Values estimated by a neural network for materials that may not exist (not calculations)

Compound; Functional; Remark; Result
amorphous Si–Al–Ta–O (22.7 at.% Si, 5.7 at.% Al, 5 at.% Ta and 66.6 at.% O); ML-HSE06; a learned potential made the glass; estimated gap with tail states 5.08 eV
amorphous Ta–Si–Y–O (17.5 at.% Ta, 11.1 at.% Si, 2.2 at.% Y and 69.2 at.% O); ML-r2SCAN; a learned potential made the glass; estimated gap with tail states 3.84 eV
amorphous Si33Sb6Te61; ML-r2SCAN+D3; a learned potential made the glass; estimated gap without tail states 1.36 eV
amorphous La–Si–Ta–O (21.6 at.% La, 13.2 at.% Si, 1.8 at.% Ta and 63.4 at.% O); ML-HSE06; a learned potential made the glass; estimated gap with tail states 5.49 eV
amorphous Si–Al–O–N (23 at.% Si, 16.7 at.% Al, 38.6 at.% O and 21.7 at.% N); ML-HSE06; a learned potential made the glass; estimated gap with tail states 4.48 eV
amorphous Al–Sc–Ta–O (20.2 at.% Al, 10.9 at.% Sc, 6.4 at.% Ta and 62.5 at.% O); ML-r2SCAN; a learned potential made the glass; estimated gap with tail states 4.00 eV
amorphous SiAsTe (atomic ratio Si:As:Te = 8:35:57); ML-HSE06; a learned potential made the glass; estimated gap without tail states 1.44 eV
amorphous GaSi (atomic ratio Ga:Si = 86:14); ML-r2SCAN+D3; a learned potential made the glass; estimated gap without tail states 1.79 eV